# Surrogate-model predictions for materials that may not exist (not first-principles results)

ML-HSE06 hybrid DFT run on aluminum antimonide (AlSb) (P6_3mc), Mg_{Al} defect (remark: further charges may be stable) finished: transition level ε(1-/0) measured from the VBM = 0.04 eV
ML-r2SCAN meta-GGA run on palladium (Pd) (I4_1/amd), Hf in dilute solid solution finished: heat of solution ΔH_sol from the pure element = -3.79 eV
ML-r2SCAN meta-GGA run on SrPd4Al6 (P-6m2), (11-20) face finished: surface energy = 1.26 J m-2
ML-r2SCAN+rVV10 run on Ni3GeS5 (Pbca) finished: ΔE_f = -0.43 eV per atom
ML-r2SCAN meta-GGA run on Ca9Fe2Sn3Ir (P-1) finished: bulk modulus B_0 = 37.3 GPa
ML-r2SCAN meta-GGA run on Zn2Be3Si5N10 (I-4) finished: directionally averaged lattice thermal conductivity κ_l at 300 K for a monoisotopic composition (Peierls–Boltzmann equation, r2SCAN) = 55 W/(m K)
ML-r2SCAN meta-GGA run on Cu5AgBe3Zn (P4mm) finished: modulus of elasticity in shear = 55 GPa
ML-r2SCAN+rVV10 run on Ba3S2Se (Cm) finished: bulk modulus B_0 = 42.8 GPa
ML-r2SCAN meta-GGA run on Na3BiSiO4(CO3) (P2_1/m), (10-1) face finished: surface energy = 0.45 J m-2
ML-RPBE run on Sr2As (P-3m1), (0001) surface finished: RPBE adsorption energy of CO = -0.69 eV
ML-HSE06 hybrid DFT run on LiZn3H10 (Cc) finished: clamped-ion dielectric permittivity ε(∞) = 3.28
ML-r2SCAN meta-GGA run on Rb2KZrTeBrF4 (I4mm) finished: bulk modulus B_0 = 19.4 GPa
ML-r2SCAN meta-GGA run on Tl4CdF6 (R-3c) finished: electron effective mass = 0.86 m_0
ML-r2SCAN+U run on Hg2Ni3WO8 (P4_332) finished: effective hole mass = 4.5 m_0
ML-r2SCAN meta-GGA run on amorphous HfSiO4 with a crystalline MoAlN2 overlayer (remark: a learned potential made the glass) finished: W_sep (unrelaxed) = 1.68 J m-2
an ML model of the study of adsorption in HSE06+D4 (starting from r2SCAN's structures) run on Mn3Sn2Pt6C2O22 (R3m), (11-23) face finished: OH adsorption energy (HSE06+D4) = 0.09 eV
ML-r2SCAN+rVV10 run on YSi (010)/W (110) interface (remark: this method failed a lab check) finished: separation work = 2.89 J m-2
an ML model of a learned potential run on amorphous Ge27Ga6S67 finished: ρ_mass = 2.55 g/cm3
ML-r2SCAN meta-GGA run on HfGe2N4 (C2/m) finished: r2SCAN-calculated ε_inf = 6.00
ML-r2SCAN meta-GGA run on Bi2TiO5 (Pnma), (210) face, from the bulk band edges finished: ionisation energy = 6.11 eV
an ML model of a dielectric-dependent hybrid+SOC run on Ba0.5Sr0.5Hf0.25Ti0.75O3/PbSnO3 heterostructure on PrScO3(001) (remark: this method failed a lab check) finished: valence band lineup (Ba0.5Sr0.5Hf0.25Ti0.75O3 measured from PbSnO3) = -0.41 eV
ML-r2SCAN meta-GGA run on rubidium ditungstate (Rb2W2O7) (Cmc2_1) finished: clamped-ion dielectric permittivity ε(∞) = 3.94
ML-r2SCAN+rVV10 run on I4/mmm MoSi2(001) on P-31m SrSb2O6(11-20) (remark: this method failed a lab check) finished: ideal work of separation (W_sep) = 2.55 J m-2
ML-r2SCAN meta-GGA run on MgSc4In4Te13 (P-3m1), (10-14) face finished: r²SCAN adsorption energy of H = 0.22 eV
ML-RPBE run on Cu3TlH (Pm-3m), (111) surface finished: RPBE ΔE_ads(*C) = 3.62 eV
ML-r2SCAN+rVV10 run on trigonal HfTe2 (0001) on an orthorhombic Cs2P3 (111) substrate, fit 2 (remark: this method failed a lab check) finished: ideal work of separation (W_sep) = 0.34 J m-2
ML-HSE06 hybrid DFT run on Ca2GaScSe5 (Ima2) finished: ΔE_f = -1.70 eV per atom
ML-rev-vdW-DF2 run on Sc7Hg2Te2 (P2_1/c) finished: predicted band gap = 0.00 eV
ML-HSE06+SOC run on Si0.75Ge0.25/Si0.90625Ge0.09375 on Si(110) (remark: this method failed a lab check) finished: valence band lineup (Si0.75Ge0.25 measured from Si0.90625Ge0.09375) = 0.17 eV
ML-r2SCAN+rVV10 with HSE06 band edges run on Fm-3m SrO(100) on C2/m BaBiO3(10-1) finished: valence band lineup (SrO measured from BaBiO3) = -1.00 eV
ML-GGA-PBEsol run on Y6HfS4 (Cmcm) finished: bulk modulus B_0 = 87 GPa
ML-r2SCAN meta-GGA run on glassy 67.9HfO2-23.5La2O3-8.6SiO2 (mol%) (remark: a learned potential made the glass) finished: ε(0) = 20.3